ML-r²SCAN+rVV10 gives the (1 1 -1) surface plane of monoclinic C13H15NOS2 (P21, No. 4) (from the bulk band edges) an ionization potential (IP) of 5.29 eV.
ML-r2SCAN predicts that the (210) surface of HMgAsO4 (Pnma) (from the bulk band edges) has an ionization potential (IP) of 8.28 eV.
ML-r2SCAN predicts that the (0 0 1) surface plane of monoclinic Nd4Cu(TeO3)5Cl3 (C2, No. 5) (from the bulk band edges) (remark: 4f levels left out) has an ionization potential (IP) of 4.91 eV.
ML-r2SCAN gives the (13-3) surface of Cs3BAsP (Cc) (from the bulk band edges) an ionization potential (IP) of 2.59 eV.
ML-r2SCAN gives the (11-20) surface plane of rhombohedral Zn7Fe2O10 (R3m, No. 160) (from the bulk band edges) an ionization potential (IP) of 5.60 eV.
ML-r²SCAN+U gives the (0 0 1) surface plane of monoclinic MnSO3·3H2O (P21/c, No. 14) (from the bulk band edges) an ionization potential (IP) of 5.91 eV.
ML-r2SCAN gives the (10-1) surface of CaSiO3 (C2/c) (from the bulk band edges) an ionization potential (IP) of 7.75 eV.
ML-HSE06 predicts that the (10-10) surface plane of hexagonal Fr2KAs (P63/mmc, No. 194) (from the bulk band edges) has an ionization potential (IP) of 1.93 eV.
ML-HSE06 gives the (100) surface of Cu2GaTaO6 (Fm-3m) (from the bulk band edges) an ionization potential (IP) of 7.28 eV.
ML-r2SCAN gives the (1 1 4) surface plane of tetragonal LiSiC2 (I41/a, No. 88) (from the bulk band edges) an ionization potential (IP) of 4.81 eV.
ML-HSE06 predicts that the (1 2 2) surface plane of orthorhombic BaSrSeF2 (Amm2, No. 38) (from the bulk band edges) has an ionization potential (IP) of 4.65 eV.
ML-HSE06 predicts that the (10-10) surface plane of hexagonal beryllium imide (P6/m, No. 175) (from the bulk band edges) has an ionization potential (IP) of 5.89 eV.
ML-r2SCAN gives the (0 1 1) surface plane of orthorhombic NaIO2F2 (Cmcm, No. 63) (from the bulk band edges) an ionization potential (IP) of 7.81 eV.
ML-r2SCAN predicts that the (11-21) surface plane of trigonal Ba3P6O6N8 (P-3, No. 147) (from the bulk band edges) has an ionization potential (IP) of 6.05 eV.
ML-HSE06 gives the (1 1 0) surface plane of monoclinic yttrium molybdate (C2/c, No. 15) (from the bulk band edges) an ionization potential (IP) of 9.23 eV.
ML-r2SCAN predicts that the (2 1 0) surface plane of orthorhombic La3NBr6 (Pbca, No. 61) (from the bulk band edges) has an ionization potential (IP) of 6.41 eV.
ML-HSE06 gives the (0 0 1) surface plane of tetragonal Mg2OS (I-42d, No. 122) (from the bulk band edges) an ionization potential (IP) of 6.52 eV.
ML-HSE06 gives the (10-13) surface plane of trigonal K2Na4RaBa2O6 (P-3m1, No. 164) (from the bulk band edges) an ionization potential (IP) of 3.22 eV.
ML-HSE06 gives the (1 0 0) surface plane of tetragonal Rb2GaF5 (P4/mmm, No. 123) (from the bulk band edges) an ionization potential (IP) of 7.65 eV.
ML-HSE06 gives the (110) surface of AgMg2InSe4 (P42nm) (from the bulk band edges) an ionization potential (IP) of 6.16 eV.
ML-r2SCAN predicts that the (0001) surface of Cs3NaMo2S8 (P-3m1) (from the bulk band edges) has an ionization potential (IP) of 5.17 eV.
ML-HSE06 predicts that the (0 1 0) surface plane of orthorhombic BaCu2O2 (Pnma, No. 62) (from the bulk band edges) has an ionization potential (IP) of 4.24 eV.
ML-HSE06 gives the (110) surface of RbNbO3 (C2/m) (from the bulk band edges) an ionization potential (IP) of 6.28 eV.
ML-r2SCAN predicts that the (2 1 0) surface plane of cubic magnesium aluminate (Fd-3m, No. 227) (from the bulk band edges) has an ionization potential (IP) of 6.96 eV.
ML-HSE06 predicts that the (0 1 0) surface plane of monoclinic LiAgIn2Te4 (Pc, No. 7) (from the bulk band edges) has an ionization potential (IP) of 5.71 eV.
ML-r2SCAN gives the (2 2 -1) surface plane of monoclinic Be2Ge2AsP3 (C2, No. 5) (from the bulk band edges) an ionization potential (IP) of 5.45 eV.
ML-HSE06 predicts that the (210) surface of RhAsS (P213) (from the bulk band edges) has an ionization potential (IP) of 5.89 eV.
ML-HSE06 predicts that the (110) surface of MgZn3O4 (Pmn21) (from the bulk band edges) has an ionization potential (IP) of 7.05 eV.
ML-HSE06 gives the (1 0 0) surface plane of trirutile iron tellurate (from the bulk band edges) an ionization potential (IP) of 9.19 eV.
ML-HSE06 predicts that the (110) surface of Ba2PtH6 (Cmce) (from the bulk band edges) has an ionization potential (IP) of 4.74 eV.
ML-HSE06 predicts that the (1 0 0) surface plane of cubic Ru2ZrSi (Fm-3m, No. 225) (from the bulk band edges) has an ionization potential (IP) of 3.08 eV.
ML-r²SCAN+U predicts that the (10-11) surface plane of rhombohedral Ca3YFeO6 (R-3c, No. 167) (from the bulk band edges) has an ionization potential (IP) of 4.75 eV.